RbAgNpCl6 (P-31c) was studied in ML-r2SCAN+rVV10, where its shear modulus equals 6.2 GPa.